Estimated by a model fitted to DFT

Task: estimate the estimated HSE result for the Cu–Li complex (Cu_Hf–Li_Hf) in orthorhombic HfO2 (space group Pca21).
Answer: association energy ((Cu_Hf-Li_Hf)′′′′′ formed from Cu_Hf′′ + Li_Hf′′′, positive if bound) -0.36 eV